Estimates, from a fitted model

For each compound: ML-estimated ΔH_f [eV/atom]; ML-estimated modulus of compression [gigapascals]
BrCd -0.80, 21.2
Y2Se3 -2.14, 55
TiP4 -0.57, 98
F7PtSm -2.73, 31.7
BrPb -0.69, 21.0
MoN2 -0.25, 333
Zn3Co -0.12, 118
Ca0.78Sr0.22F2 -4.24, 79
CRe3 -0.10, 394
Br12Cs7IMn3 -1.79, 13.7
Eu2S3 -2.18, 81
Cd3Pr [Cmcm, no. 63] -0.36, 55
CeCdS3 -1.59, 65
Br3Eu -2.03, 23.8
LiMgN4Nd3 -1.34, 112
Cu2InSe2 -0.37, 56
P2S3 -0.25, 13.7
Co2GeMo -0.21, 221
Eu2O7Pb2 -2.19, 160
Bi2Se1.53Te1.47 -0.22, 40.7
Co6Dy3In5 -0.32, 97
As5Nb -0.29, 87
Br2I12K18Lu2S5 -1.71, 15.9
RhBr3 -0.59, 23.5